Rough figures, taken from calculations and perturbed at random

Task: estimate the approximate HSE06 result for magnesium at a gallium site beside carbon at an arsenic site in cubic GaAs.
Answer: binding energy of the pair in charge state -2 -0.09 eV

Task: estimate the approximate HSE06 result for Si on the Al sublattice and a single N vacancy side by side in w-AlN (remark: Si_Al–v_N(+4) may not be converged).
Answer: binding energy (positive if they attract) (Si_Al(+1) + v_N(+3) → Si_Al–v_N(+4)) -1.84 eV

Task: estimate the approximate HSE06 result for interstitial Ge [+4] in monoclinic ZrO2.
Answer: migration barrier (within the (1 0 0) plane) 2.59 eV

Task: estimate the approximate HSE06 result for a vacant zinc site in zinc-blende ZnSe (F-43m).
Answer: -1/-2 thermodynamic level (from VBM) 0.3 eV

Task: estimate the approximate HSE06 result for a complex of substitutional silicon on the aluminum sublattice and a silicon atom occupying an aluminum site in α-Al2O3 (R-3c).
Answer: binding energy associated with Si_Al(-1) + Si_Al(-1) → Si_Al–Si_Al(-2) 2.09 eV

Task: estimate the approximate HSE06 result for the Cr interstitial with charge +3 in GaN (P63mc) (wurtzite, unpaired electrons: 3).
Answer: rate-limiting migration barrier (within the (0 0 1) plane) 2.17 eV

Q: What does approximate HSE06 give for the -2 state of the Ge_Si–V_Si complex in 4H-SiC (unpaired electrons: 2)?
A: The long-range migration barrier (within the (0 0 1) plane) is 3.07 eV.

Q: What does approximate HSE06 give for Ga at a Ti site paired with Nb substituting for Ti in rutile TiO2 (remark: sensitive to the host's soft mode)?
A: The transition level above valence band (0/-1) is 2.98 eV.

Q: What does approximate HSE06 give for a Ga atom occupying a Hf site paired with Si substituting for Hf in HfZrO4 (Pc) (an ordered alloy) (remark: the host may rearrange around Ga_Hf–Si_Hf(+1))?
A: The energy released by the reaction Ga_Hf(0) + Si_Hf(+1) → Ga_Hf–Si_Hf(+1) is 0.69 eV.

Q: What does approximate r2SCAN give for the +3 state of Sb in interstitial configuration in Ga2O3 (C2/m) (β-phase)?
A: The migration barrier (along [0 1 0]) is 1.4 eV.

Task: estimate the approximate HSE06 result for a vacancy of Si next to interstitial O in beta-Si3N4 (P63/m) (remark: v_Si–O_i(-4) may not be converged; v_Si–O_i can rearrange into a lower defect).
Answer: energy of the -3/-4 transition above the valence band top 3.66 eV

Task: estimate the approximate HSE06 result for the Cl_S-Mo_W complex in 2H-WS2 (remark: at or just beyond a band edge in HSE06).
Answer: 0/-1 level, VBM-referenced 1.76 eV

Q: What does approximate HSE06 give for a complex of fluorine at an oxygen site and a missing silicon atom in hafnon, HfSiO4 (remark: F_O–v_Si can rearrange into a lower defect; the host may rearrange around F_O(-1); v_Si(-4) may not be converged; v_Si can rearrange into a lower defect)?
A: The pair binding energy for a Fermi level at the conduction band's bottom is -0.14 eV.

Task: estimate the approximate HSE06 result for a vacancy of O next to interstitial H in monoclinic HfO2 (remark: the atom fills the vacancy).
Answer: +1/-1 thermodynamic level (from VBM) 5.1 eV

Task: estimate the approximate HSE06 result for a nearest-neighbor pair of a V_Ga vacancy and tellurium in place of one arsenic atom in In0.5Ga0.5As, with In and Ga in alternate (001) planes (the real alloy is mostly random) (remark: v_Ga can rearrange into a lower defect).
Answer: neutral-state association energy 1.58 eV

Q: What does approximate HSE06 give for a nearest-neighbor pair of lithium substituting for magnesium and a Li_Mg substitution in rock-salt MgO?
A: The energy lowering upon pairing, Li_Mg(-1) + Li_Mg(-1) → Li_Mg–Li_Mg(-2) is -0.65 eV.

Task: estimate the approximate r2SCAN result for He in interstitial configuration [0] in WSe2 (P63/mmc) (bulk 2H).
Answer: migration barrier (within the (0 0 1) plane) 0.77 eV

Task: estimate the approximate HSE06 result for the Ge_Y-V_Y pair in bixbyite Y2O3.
Answer: binding energy (positive if they attract) (Ge_Y(+1) + v_Y(-3) → Ge_Y–v_Y(-2)) 1.34 eV

Task: estimate the approximate HSE06 result for the F_O-Sr_La complex in hexagonal La2O3.
Answer: association energy for F_O(+1) + Sr_La(0) → F_O–Sr_La(+1) -0.27 eV

Task: estimate the approximate HSE06 result for the interstitial Br atom [+1] in zinc-blende GaSb (remark: The final single points moved r2SCAN's barrier by -0.14 eV, so it depends on the k-points, or on which electronic state a run finds).
Answer: hopping barrier for long-range diffusion (in all three dimensions) 1.09 eV

Task: estimate the approximate HSE06 result for Se occupying one Si site as a nearest neighbour of the Zn-on-Si substitution in silicon.
Answer: binding energy of the 0 complex 2.43 eV

Q: What does approximate HSE06 give for the nearest-neighbour configuration of Mg on the In sublattice and one Mg atom in place of a host In atom in zinc-blende InP (remark: the host may rearrange around Mg_In–Mg_In(0))?
A: The thermodynamic charge transition level (0/-2) from the valence band is 0.27 eV.

Task: estimate the approximate HSE06 result for the Be-on-B substitution immediately neighbouring Si on the As sublattice in cubic BAs (F-43m).
Answer: energy lowering upon pairing, Be_B(-1) + Si_As(-1) + 2 h⁺ → Be_B–Si_As(0) 0.13 eV

Task: estimate the approximate HSE06 result for one C atom in place of a host N atom next to C substituting for N in bulk hexagonal BN.
Answer: fixed-charge binding energy (q = 0) -0.08 eV